Estimated by a model fitted to DFT

surrogate r2SCAN+rVV10 run on film of La10Si8O3(10-10) on thorium monotelluride (111) finished: work of separation = 1.92 J m⁻²
surrogate r2SCAN+rVV10 run on film of cubic carbon(100) on KErS2(10-14) finished: work of separation = 0.81 J m⁻²
surrogate r2SCAN+rVV10 run on film of monoclinic hafnium oxide (10-1) on titanium trisulfide (101) finished: work of separation = 0.45 J m⁻²
surrogate r2SCAN+rVV10 run on P-62m TaN(10-11) on P-3m1 SiTe2(01-11) finished: work of separation = 1.59 J m⁻²